ML estimates for known or invented materials (not calculations):

Within ML-r2SCAN, Zr5PdAs3 (21-30) in P6_3/mcm is found to have a surface energy σ of 1.50 J/m^2.
Within ML-r2SCAN, Sr2AlCrO6 (11-20) in P6_3/mmc is found to have a surface energy σ of 1.00 J/m^2.
Within ML-r2SCAN, YAuF6 (101) in C2/m is found to have a surface energy σ of 0.33 J/m^2.
The (010) surface of AsBrF2 in Ama2 was studied in ML-r2SCAN, where its surface energy σ equals 0.04 J/m^2.
Within ML-r2SCAN+D4, the (02-21) surface of Na2PdCl6 in R-3 is found to have a surface energy σ of 0.20 J/m^2.
Within ML-r2SCAN+U, the (001) surface of KNaPtO2 in P21/m is found to have a surface energy σ of 0.40 J/m^2.
NiNbMo (21-30) in P3m1 was studied in ML-r2SCAN, where its surface energy σ equals 2.70 J/m^2.
Within ML-r2SCAN, NaAgZrTe3 (10-1) in P2_1/m is found to have a surface energy σ of 0.24 J/m^2.
Within ML-r2SCAN, MgTaIrRh (100) in F-43m is found to have a surface energy σ of 2.23 J/m^2.
Within ML-r2SCAN+rVV10, Th3AuZr (111) in Pm-3m is found to have a surface energy σ of 1.39 J/m^2.
The (101) surface of NaZnAl in Pnma was studied in ML-r2SCAN, where its surface energy σ equals 0.52 J/m^2.
Within ML-r2SCAN, Cu8Zr7MoO24 (101) in P-1 is found to have a surface energy σ of 1.11 J/m^2.
Li4Mn2HgGeS8 (010) in Pc was studied in ML-r2SCAN, where its surface energy σ equals 0.36 J/m^2.
The (10-3) surface of Al3MoO6 in P21/m was studied in ML-r2SCAN+U+rVV10, where its surface energy σ equals 1.54 J/m^2.
Within ML-r2SCAN+rVV10, ordered Hf0.5Zr0.5O2 (010) in P2_1 is found to have a surface energy σ of 1.82 J/m^2.
Within ML-r2SCAN+rVV10, the (20-1) surface of PtIn31Te16S32 in Cm is found to have a surface energy σ of 0.48 J/m^2.